Approximate values from a learned model for real and hypothetical materials (not simulated directly):

SrHfO3/Ca0.5Pb0.5Sn0.25Ti0.75O3 interface, strained to LSAT (001) / an ML model of a dielectric-dependent hybrid + spin-orbit coupling (remark: this method failed a lab check) / hole barrier from the first layer into the second: -1.7 eV
Ca2LaNbO6 (Pc), W on Nb's site / ML-HSE06 (remark: further charges may be stable) / transition level above valence band (+1/0): 3.9 eV